Source of all values: a machine-learned model estimating the named method's output, not calculations or measurements. Some random noise has been added.

For the interfacial segregation energy (energy at the preferred interface site, taking the semiconductor interior as zero) of the a-Mg0.8Al0.2O1.1/Si (001) heterointerface hosting germanium on a host lattice site (remark: an idealized interface; a learned potential made the glass), ML-r²SCAN yields about 0.0 eV.
In this work, the total cluster binding energy for the Al2BiV complex in Ge (remark: all defects neutral) at the ML-HSE06 level is 2.86 eV.
The work of separation (relaxed, with the impurity staying on whichever surface gives the lower energy) obtained with ML-r²SCAN+rVV10 for ScB2 (10-11) (aluminium diboride structure) covered first with carbon at 0.25 monolayer coverage and then with AgMg (110) (remark: this method has passed no lab check, and failed one on pairs that react) is 1.7 J/m2.
Question: For a defect pair of a Ga vacancy defect and a W substitutional on In in InGaZnO4 (P2/m, ordered alloy structure), what is the pair binding energy (neutral pair from neutral constituents, > 0 is attractive) in ML-HSE06? Answer: 2.98 eV.
For Ru (0001) in contact with C-terminated WC (0001) (tungsten carbide structure) across an interface containing a sheet density of 6.8e14 boron atoms per cm² (remark: this method has passed no lab check, and failed one on pairs that react), the relaxed separation work expected from ML-r²SCAN+rVV10 is 3.3 J/m2.
Applied to Nb (110)/Al2O3 (11-20) (corundum structure) with 2.8 atoms/nm² of chlorine between film and substrate (remark: not checked against measurements), ML-r²SCAN gives the separation energy per unit area (after relaxation, impurity kept on the side that minimizes the energy) as 0.4 J/m2.
